Estimated by a model fitted to DFT

diamond cubic Si (Fd-3m), first-neighbour pair formed by the F-on-Si substitution and an extra Si atom between lattice sites by ML-predicted HSE06 -> binding energy associated with F_Si(+1) + Si_i(0) → F_Si–Si_i(+1) 4.2 eV
monoclinic ZrO2, Sn on Zr's site next to interstitial C by ML-predicted HSE06 -> fixed-charge binding energy (q = 0) 0.56 eV
bulk 2H-MoS2, complex of Al in place of one Mo atom and a Ba_Mo substitution by ML-estimated HSE06 -> binding energy for Al_Mo(-1) + Ba_Mo(0) → Al_Mo–Ba_Mo(-1) 1.38 eV
β-Ga2O3, 1NN complex of the Ga interstitial with the V_O defect by ML-HSE06 -> energy lowering upon pairing, v_O(0) + Ga_i(+1) + 2 e⁻ → v_O–Ga_i(-1) 1.13 eV
cubic BN, Si in place of one B atom beside a N_B substitution by estimated HSE06 -> binding energy (positive if they attract) (N_B(-1) + Si_B(+1) → N_B–Si_B(0)) 1.68 eV
wurtzite BeO (P63mc), nearest-neighbor pair of substitutional F on the O sublattice and C substituting for Be by estimated HSE06 -> binding energy for E_F pinned at the valence band's top -1.23 eV
β-Si3N4 (P63/m), Be on Si's site next to Hf on Si's site by surrogate HSE06 -> energy gain upon Be_Si(0) + Hf_Si(0) → Be_Si–Hf_Si(0) 0.71 eV
germanium, one Au atom in place of a host Ge atom next to Cu at an interstitial site by ML-HSE06 -> binding energy (positive if they attract) (Fermi level at the conduction band's bottom) 0.85 eV
zinc-blende CdTe, nearest-neighbor pair of beryllium on the cadmium site and arsenic on the cadmium site by ML-HSE06 -> complex binding energy, As_Cd(+1) + Be_Cd(0) → As_Cd–Be_Cd(+1) 0.14 eV
θ-Al2O3 (C2/m), Be_Al-Zr_Al pair by surrogate HSE06 -> binding energy (Fermi level at the conduction band's bottom) -0.14 eV
Hf0.5Zr0.5O2 in hafnia's polar orthorhombic form, with Hf and Zr in alternate (001) planes, substitutional Ge on the Hf sublattice paired with W substituting for Hf by ML-HSE06 -> fixed-charge binding energy (q = +2) 0.47 eV
wurtzite AlN (P63mc), Be replacing an Al atom beside As replacing a N atom by surrogate HSE06 -> binding energy associated with As_N(+2) + Be_Al(0) → As_N–Be_Al(+2) 2.57 eV